Output of a DFT surrogate for real and hypothetical materials

Within ML-r2SCAN+rVV10 with HSE06 band edges, half-Heusler ZrCoBi(100) on a tetragonal hafnium oxide (001) substrate is found to have a valence band offset E$_v$(ZrCoBi) − E$_v$(HfO$_2$) of 4.16 eV. P2/c MgWO4(010) on Fm-3m Li2S(111) was studied in ML-r2SCAN+rVV10 with HSE06 band edges, where its valence band offset E$_v$(MgWO$_4$) − E$_v$(Li$_2$S) equals -2.46 eV.